Estimates, from a fitted model

# ML-estimated band gap [electron volts]; ML-estimated enthalpy of formation from the elements [eV/atom]; ML-estimated volume per atom [Å³]
Nb₀.₂Sb₀.₈Se₂: 0.96 -0.35 26.5
IrCuKS₃: 0.95 -0.68 20.3
YRbTe₃O₈: 3.51 -1.86 17.39
Cs8Ti3PdI24: 0.83 -1.22 42.7
BiRbSeO: 1.29 -1.12 26.4
MgNaAs₃O₉ (space group P-6c2, no. 188): 4.99 -1.82 12.67
Zn₂YRbO₃F₂: 4.89 -2.80 14.76
SbIn₃Se₄: 1.19 -0.53 29.2
Ga₄Sn₀.₉Pb₀.₁S₇: 3.09 -0.83 23.0
AlNa₃O₁₀PSm₃: 5.48 -3.18 13.06
PbNiGa₂Se₆: 1.33 -0.56 24.3
K0.76Cs0.04Fe1.6Se2: 0.59 -0.73 24.6
Mn0.9Mg0.1FeBi2O6: 1.84 -1.59 12.72
KLi₀.₇Na₀.₃Se: 3.08 -1.36 25.6
PdErSb (space group F-43m, no. 216): 0.23 -1.19 22.6
Ga₀.₃Al₁.₇O₃ (space group C2/m, no. 12): 7.18 -3.28 9.37
CuIn₀.₈Al₀.₂Se₂ (space group I-42d, no. 122): 1.21 -0.57 23.7
Mn₂AsH₄F₁₃: 5.21 -2.23 11.80
Nb₃O₄ (space group C2/m, no. 12): 0.10 -2.47 11.89
Mn₀.₀₄TePb₀.₉₆: 0.35 -0.36 32.9
Ba₁.₉₆Sr₀.₀₄HN: 1.71 -0.68 24.0
Bi₂Se₂.₇S₀.₃: 0.42 -0.30 28.1
Sc₃Cd₄PrS₁₀: 2.23 -1.55 22.3
PbAsO₂Br: 2.97 -1.26 19.36